In place of calculations or measurements, all entries below give a machine-learned model's estimate of what the named method would yield. Some random noise has been added.

What does ML-estimated r2SCAN give for the segregation energy (energy change on moving the dopant from inside the semiconductor to its most stable interface site) of substitutional C on the Si site at the Ni (fcc)/SiGe(110) interface (remark: an idealized interface)? -0.7 eV.
Property: segregation energy; system: an interstitial Au atom sitting between the amorphous Ga2O3 film and the Si(001) surface (remark: an idealized interface; a learned potential made the glass); ML-estimated r2SCAN value: -1.9 eV.
With the ML-estimated r2SCAN functional, the interface segregation energy for an interstitial Au atom in the interfacial region of TaB2 (AlB2 type)/Si(111) (remark: an idealized interface) works out to -2.20 eV.
ML-estimated r2SCAN segregation energy (negative when the best interface site is more stable than a site inside the semiconductor) for In on the Si sublattice at the TiPt8/Si(110) interface (remark: an idealized interface): -1.47 eV.
As for a substitutional P atom at the Ge(001) face beneath a layer of Os (remark: an idealized interface), the segregation energy (energy change on moving the dopant from inside the semiconductor to its most stable interface site) with ML-estimated r2SCAN comes out at -1.7 eV.
Evaluating the interfacial segregation energy (energy at the preferred interface site, taking the semiconductor interior as zero) for substitutional C at the IrSi/SiGe(110) interface (remark: an idealized interface) with ML-estimated r2SCAN gives about -0.1 eV.
Applied to a single Sb atom replacing Si at the interface of Si(001) with an overlayer of Bi (arsenic type) (remark: an idealized interface), ML-estimated r2SCAN gives the segregation energy per dopant atom as -0.7 eV.
The ML-estimated r2SCAN data give the solute segregation energy (energy with the dopant at its preferred interface site less that with it in the semiconductor) for the Al interstitial at the boundary between Si(111) and a film of Ni5Ga3 (remark: an idealized interface) as -2.61 eV.
Applied to substitutional C on the Ge site at the Ti5Ge3/Ge(001) interface (remark: an idealized interface), ML-estimated r2SCAN gives the interface segregation energy (lowest-energy interface site minus semiconductor bulk site) as about -2.64 eV.
Based on ML-estimated r2SCAN, the dopant segregation energy (best interface site relative to the semiconductor interior, negative if the interface is preferred) for the Ru interstitial at the buried interface of V2B3-covered Si(001) (remark: an idealized interface) is estimated at -3.5 eV.
